README: all listed values are machine-learned estimates of what the stated method would give and should not be cited as calculations or measurements. Some random noise has been added.

As for a complex of an interstitial Ti atom and a single Mn interstitial at nearest-neighbour separation in ZnS, the neutral-pair binding energy with ML-HSE06 comes out at about 2.76 eV.
Turning to the O_i defect where amorphous Lu2O3 meets Ge(001) (remark: an idealized interface; a learned potential made the glass), the ML-r2SCAN interface segregation energy (referenced to the dopant inside the semiconductor, negative if the best interface site attracts it) amounts to -1.0 eV.
If ML-r2SCAN is used for Au at an interstitial site in the interfacial region of YZn (relaxed from COD 1541248)/Si(110) (remark: an idealized interface), the resulting bulk-to-interface transfer energy (dopant energy at the best interface site minus that in the semiconductor) is -2.6 eV.
When a layer of Rh(001) on a substrate of O-ended delafossite-type PdCoO2(0001) with S at 0.91 monolayer coverage sandwiched between them (remark: not checked against measurements) is treated with ML-r2SCAN, the film-substrate work of separation (including relaxation, with the impurity remaining on the surface where it is more stable) is about 0.38 J/m2.
According to ML-r2SCAN, the best-site segregation energy for one Mg atom in place of a host Si atom sitting between the LaNi3 film and the Si(111) surface (remark: an idealized interface) equals -3.5 eV.
Q: What is the ML-HSE06 neutral complex binding energy for the first-neighbour pair formed by an extra Ta atom between lattice sites and substitutional Bi on the Al site in Al2O3 (R-3c)? A: 1.42 eV.
With exchange and correlation described by ML-r2SCAN, the segregation energy (best interface site versus semiconductor bulk, negative values favour pile-up) for Ga on a host lattice site at the interface between amorphous Al0.6Si0.4O1.7 and Si(001) (remark: an idealized interface; a learned potential made the glass) is 0.9 eV.
We consider Ga at a site normally held by Si in the first coordination shell of Al substituting for Si in Si3N4 (P63/m), for which the ML-HSE06 neutral complex binding energy is 0.8 eV.
